Estimated by a model fitted to DFT

## monoclinic HfO2 (space group P21/c), I replacing an O atom paired with the Hf vacancy
estimated HSE06 results
Fermi-level-dependent binding energy at the conduction band's bottom: 2.59 eV